ML estimates

ML-r2SCAN run on SrMgGa2Si (Imm2) finished: CIELAB lightness = 77
ML-r²SCAN+U run on Ca5Ba9MnSi9O33 (P-6) finished: formation energy with SOC = -3.3 eV atom⁻¹
ML-r2SCAN run on HfCoRhAl (Pmmm) finished: rms band velocity at the Fermi level = 5.0 ×10⁵ m/s
ML-r²SCAN+rVV10 run on K2TlIn3Pb6Cl18 (Amm2) finished: m_e* along c = 1.2 m0
ML-r2SCAN run on Pd2AlSn7 (P-4m2) finished: negative ratio of transverse to axial strain = 0.39
ML-r2SCAN run on BaRhPdInPb (P4/nmm) finished: lowest unscreened intraband plasma energy over electric-field directions = 2.8 eV
ML-r²SCAN+U shifted to the HSE06 gap run on Li3Co2(PO4)3 (R-3) finished: estimated absorption onset energy minus bandgap = 0.07 eV
ML-r2SCAN run on Hf4C2O (C2/m) finished: crystal binding energy relative to isolated atoms = 7.7 eV atom⁻¹
ML-r2SCAN run on Rb4CdV5O15Cl (P4) finished: D_calc = 3.5 g/cm^3
ML-r2SCAN run on Cs3NaFeB3H14 (C2/c) finished: r2SCAN band gap before spin-orbit correction = 1.3 eV
ML-r2SCAN run on CuCaAu2 (Pm) finished: dip reflectance = 48 %
ML-HSE06 run on La2O2Se (I4/mmm) finished: α_e = 15 Å³ per formula unit